Properties predicted by machine learning.

With ML-DFT-r2SCAN, we obtain for Mn₂P₄PtRuY₄ (space group P4/nmm, No. 129) a current spin polarisation P of 11 %. With ML-DFT-r2SCAN, we obtain for AcRu₃Th₂ (space group Pmmn, No. 59) a current spin polarisation P of 1 %. Calculations on Ga₂NiZr₆ (space group P6̄2m, No. 189) with ML-DFT-r2SCAN yield a current spin polarisation P of 12 %. With ML-DFT-r2SCAN, we obtain for CaNiSe₃Y (space group C2/m, No. 12) a current spin polarisation P of -85 %. Calculations on Li2Nb6V3Ag4O27 (space group P63/mcm) with ML-DFT-r2SCAN yield a current spin polarisation P of -92 %. Calculations on Ir₃Mg₃Mn (space group Cmcm, No. 63) with ML-DFT-r2SCAN yield a current spin polarisation P of 9 %. With ML-DFT-r2SCAN, we obtain for GeNb₆Pd₂Ru₃ (space group P6₃/mmc, No. 194) a current spin polarisation P of 1 %. With ML-DFT-r2SCAN, we obtain for Ba11Ni4La24 (space group I41) a current spin polarisation P of 5 %. With ML-DFT-r2SCAN, we obtain for Fe₃MnRhRu₆W₃ (space group Cmcm, No. 63) a current spin polarisation P of 0 %. With ML-DFT-r2SCAN, we obtain for Co₃V (space group Imma, No. 74) a current spin polarisation P of -34 %. With ML-DFT-r2SCAN, we obtain for MoPt₂Y₆ (space group P2₁/c, No. 14) a current spin polarisation P of -3 %. Calculations on Hf₂RuTi₂ (space group P4/mbm, No. 127) with ML-DFT-r2SCAN yield a current spin polarisation P of 6 %. Calculations on CuGa₂Hf₂ (space group C2/m, No. 12) with ML-DFT-r2SCAN yield a current spin polarisation P of 11 %. With ML-DFT-r2SCAN, we obtain for Ba4Ni (space group R-3m) a current spin polarisation P of 3 %. With ML-DFT-r2SCAN, we obtain for C₅Cr₄La₂Mo₂ (space group P2₁2₁2₁, No. 19) a current spin polarisation P of -1 %. With ML-DFT-r2SCAN, we obtain for Fe₁₄GaSe (space group Cmmm, No. 65) a current spin polarisation P of 58 %.